Task: estimate the ML-HSE06 + spin-orbit coupling result for In0.125Ga0.875As/In0.6875Ga0.3125P on GaAs(001) (remark: this method failed a lab check).
Answer: barrier height for electrons going from In0.125Ga0.875As to In0.6875Ga0.3125P 0.1 eV

Q: What does ML-DFT-HSE06 give for the (001) surface plane of Ca3V2O8 (calcium orthovanadate) (Cmce) (from the bulk band edges)?
A: The IP is 6.5 eV.

Task: estimate the ML-r2SCAN+rVV10 result for amorphous Ge26Sb15Se59 (remark: a learned potential made the glass).
Answer: Young's modulus (Y) 20 GPa

Task: estimate the ML-r2SCAN with HSE06's shift result for amorphous 46.4ZrO2·19La2O3·34.5MgO (remark: a learned potential made the glass; this method failed a lab check).
Answer: predicted Tauc gap 5.3 eV

Task: estimate the ML-r2SCAN+rVV10 result for amorphous 74TeO2·19BaO·7TiO2 (remark: a learned potential made the glass).
Answer: Young's modulus (Y) 39 GPa

Q: What does ML-DFT-r2SCAN give for Ca3Ag2Sn2 (C2/m)?
A: The Drude plasma energy ħΩ_p is 3.3 eV.

Q: What does ML-DFT-r2SCAN give for the ZrO2/crystalline In3Cd interface, with 7 O/nm² at the interface (remark: a learned potential made the glass)?
A: The unrelaxed Wad is 3.0 J m⁻².

Task: estimate the ML-DFT-r2SCAN result for CaAu2(SO4)4(100) (C2/m).
Answer: specific surface energy 0.2 J m⁻²

Task: estimate the ML-r2SCAN+rVV10 with HSE06 band edges result for a Mg_Al center in Ga2AlP3 (I-4m2) (in the growth that favours it most) (remark: further charges may be stable).
Answer: formation energy (EF = Eg/2) 0.5 eV

Task: estimate the ML-r2SCAN with HSE06 band edges result for ZrPt3 on diamond(001) (remark: this method failed a lab check).
Answer: φBn 4.4 eV

Task: estimate the ML-HSE06 + spin-orbit coupling result for the AlxGa1−xSb (x = 0.125)–Zn0.25Mg0.75Se0.0625Te0.9375 heterointerface on a (001) GaSb substrate (remark: this method failed a lab check).
Answer: barrier height for holes going from Al0.125Ga0.875Sb to Zn0.25Mg0.75Se0.0625Te0.9375 1.2 eV

Q: What does ML-DFT-r2SCAN give for ThCuAsO (P-6)?
A: The bulk modulus B is 132 GPa.